Approximate values: calculated results with some random noise added.

Approximate PBE0 transition level above valence band (-1/-3) for the C(O)-H(i) complex in ferroelectric orthorhombic hafnium oxide: 4.8 eV.
Within the approximate r2SCAN+rVV10 with HSE06 band edges approximation, the electron barrier from the lower sheet into the upper for Mo0.75W0.25Te2 on PtTe2 takes the value 0.12 eV.
Going by approximate DFT-r2SCAN, the top of the highest hop in which the guest moves for O-vacancy-assisted migration of O-site N in germanium dioxide (P3121, α-quartz, 1- charge state) (remark: At the highest saddle the closed shell isn't the lowest electronic state) should be 3.2 eV.
Method: approximate DFT-HSE06; property: segregation energy (from the interior of Ge); structure: Cu in an interfacial interstitial site of the Ge-on-Si(001) heterostructure (1.69×10¹⁴ cm⁻²) (remark: another sort of site lies lower); value: -0.4 eV.
With exchange and correlation described by approximate DFT-r2SCAN, the top of the highest hop in which the guest moves for Mg migration by the vacancy mechanism in Rh (Fm-3m, fcc, on Rh's site, paired with a vacancy of Rh) is 0.5 eV.
